Surrogate-model predictions

## P63/mmc MoS2(0001) on Cmcm InVO4(010)
ML-estimated r2SCAN+rVV10 results
work of separation: 0.35 J/m2

## fcc Co (111)/ThGe (100) stack
ML-estimated r2SCAN+rVV10 results
work of separation: 3.1 J/m2

## δ-NbN (100)/LaS (100) stack
ML-estimated r2SCAN+rVV10 results
work of separation: 1.11 J/m2

## TiGa<sub>3</sub> (001)/Fe<sub>2</sub>B (001) stack
ML-estimated r2SCAN+rVV10 results
work of separation: 4.38 J/m2

## Ta<sub>2</sub>B (001)/ZrGe (110) stack
ML-estimated r2SCAN+rVV10 results
work of separation: 3.22 J/m2

## TaMoN (001)/Cu<sub>2</sub>HgSiS<sub>4</sub> (010) stack
ML-estimated r2SCAN+rVV10 results
remark: this method failed a lab check: work of separation
work of separation: 1.15 J/m2

## Al (111)/C54-type TiSi<sub>2</sub> (010)
ML-estimated r2SCAN+rVV10 results
remark: this method has passed no lab check, and failed one on pairs that react
work of separation: 2.33 J/m2

## F-43m CdS(110) on Pnma ScAlO3(100)
ML-estimated r2SCAN+rVV10 results
work of separation: 0.64 J/m2

## SmRh (110)/BaNbO<sub>3</sub> (110) stack
ML-estimated r2SCAN+rVV10 results
work of separation: 1.98 J/m2

## Pt<sub>3</sub>Sn (111)/MgO (110)
ML-estimated r2SCAN+rVV10 results
remark: this method failed a lab check: a work of adhesion's change between two substrates
work of separation: 1.8 J/m2

## AlInP<sub>2</sub> (112) [zincblende (110)]/Mg<sub>2</sub>Si (110) stack
ML-estimated r2SCAN+rVV10 results
work of separation: 1.11 J/m2

## YZn (111)/TiRu (111) stack
ML-estimated r2SCAN+rVV10 results
work of separation: 3.83 J/m2

## Pd<sub>3</sub>Sn (111)/Pd<sub>2</sub>B (101) stack
ML-estimated r2SCAN+rVV10 results
work of separation: 3.1 J/m2

## ZrRh<sub>3</sub> (100)/AgI (110) stack
ML-estimated r2SCAN+rVV10 results
remark: this method failed a lab check: work of separation
work of separation: 1.71 J/m2

## CuAu<sub>3</sub> (110)/NbB<sub>2</sub> (0001) stack
ML-estimated r2SCAN+rVV10 results
work of separation: 3.85 J/m2

## Cu (111)/Nb<sub>2</sub>AlC (0001) stack
ML-estimated r2SCAN+rVV10 results
work of separation: 4.34 J/m2